# Machine-learning estimates for known or invented materials (not first-principles results)

compound, space group, case, method, remark, result
rhombohedral Ra6HfNb4O18, "R-3m, rhombohedral", "neodymium on the radium site, in the growth limit that most favours this defect", ML-r²SCAN with HSE06 band edges, further charges may be stable, defect formation energy with EF halfway between the VBM and CBM -0.92 eV
SrS2O6, R-3m, "O vacancy, in the growth that favours it most", ML-r²SCAN with HSE06 band edges, further charges may be stable, defect formation energy with EF halfway between the VBM and CBM 0.96 eV
HfSnS3, Pnma, "Sb on Sn's site, in the growth that favours it most", ML-r²SCAN+rVV10 with HSE06 band edges, further charges may be stable, defect formation energy with EF halfway between the VBM and CBM 0.15 eV
cubic ordered Ga0.25Al0.75N, "P-43m, cubic", "calcium on the aluminum site, in the growth limit that most favours this defect", ML-r²SCAN with HSE06 band edges, further charges may be stable, defect formation energy with EF halfway between the VBM and CBM 3.16 eV
cubic Ba2GaNbO6, "Fm-3m, cubic", "gallium-on-niobium antisite, in the growth limit that most favours this defect", ML-r²SCAN with HSE06 band edges, further charges may be stable, defect formation energy with EF halfway between the VBM and CBM -0.39 eV
monoclinic MnFe4PSe4, "P2/c, monoclinic", copper on the iron site, "an ML model of the study of a defect (r²SCAN+rVV10, against HSE06's band edges)", further charges may be stable, "formation energy of the defect with the Fermi level at mid-gap, under growth conditions that favour it 0.42 eV"
hexagonal MgTa2N3, "P6_3/mcm, hexagonal", interstitial boron, "an ML model of the study of a defect (r²SCAN, against HSE06's band edges)", further charges may be stable, "formation energy of the defect with the Fermi level at mid-gap, under growth conditions that favour it 7.10 eV"
Cs3Bi2Br9, P-3m1, "Ga on Bi's site, in the growth that favours it most", ML-r²SCAN+rVV10 with HSE06 band edges, further charges may be stable, defect formation energy with EF halfway between the VBM and CBM 0.61 eV